Task: estimate the ML-r2SCAN+rVV10 result for I4/m Nb5Se4(110) on Pm-3m LaAlO3(100) (remark: this method failed a lab check).
Answer: work of separation per unit area 1.15 J m⁻²

Task: estimate the ML-r2SCAN+rVV10 result for cubic MgS(100) grown on tetragonal Ga₂AsP(001) [zincblende (100)] (remark: this method failed a lab check).
Answer: work of separation per unit area 0.75 J m⁻²

Task: estimate the ML-r2SCAN+rVV10 result for P4/mmm TiAl(001) on P63mc InN(11-20) (remark: this method failed a lab check).
Answer: work of separation per unit area 4.36 J m⁻²

Q: What does ML-r2SCAN+rVV10 give for cubic HfRu(110) grown on tetragonal AgInS₂(101) (remark: this method failed a lab check)?
A: The work of separation per unit area is 2.53 J m⁻².

Task: estimate the ML-r2SCAN+rVV10 result for orthorhombic W₂C(010) grown on rhombohedral Ni₃C(101̄4) (remark: this method failed a lab check).
Answer: work of separation per unit area 5.23 J m⁻²

Task: estimate the ML-r2SCAN+rVV10 result for orthorhombic Ir₃Si₄(100) grown on orthorhombic Pd₂B(010) (remark: this method failed a lab check).
Answer: work of separation per unit area 3.08 J m⁻²

Task: estimate the ML-r2SCAN+rVV10 result for cubic AlP(100) grown on tetragonal SnO(001) (remark: this method failed a lab check).
Answer: work of separation per unit area 0.68 J m⁻²

Q: What does ML-r2SCAN+rVV10 give for B2 HoMg(100) grown on cubic GaP(111)B (remark: this method failed a lab check)?
A: The work of separation per unit area is 3.42 J m⁻².